Rough figures, taken from calculations and perturbed at random.

In the approximate DFT-r2SCAN description of the Ti(In) alloy at 750 K, the grain boundary segregation free energy is about -0.19 eV.
The predicted grain boundary segregation free energy for the Al(W) alloy at 500 K, using approximate DFT-r2SCAN, is about -0.26 eV.
Entry for F dissolved in Ru at 650 K: approximate DFT-r2SCAN grain boundary segregation free energy = -2.03 eV.
According to approximate DFT-r2SCAN, the grain boundary segregation free energy for the Pt(As) alloy at 700 K equals -0.6 eV.
Based on approximate DFT-r2SCAN, the grain boundary segregation free energy for Cl in W at 600 K is estimated at about -2.68 eV.
The approximate DFT-r2SCAN prediction for the grain boundary segregation free energy of the Rh(Ge) alloy at 850 K is about -0.65 eV.
With the approximate DFT-r2SCAN functional, the grain boundary segregation free energy for the Mo(Na) alloy at 550 K works out to -1.39 eV.
Approximate DFT-r2SCAN predicts the grain boundary segregation free energy for the Co(Pt) alloy at 900 K to be about -0.7 eV.
The predicted grain boundary segregation free energy for N in Ru at 400 K, using approximate DFT-r2SCAN, is about -1.41 eV.
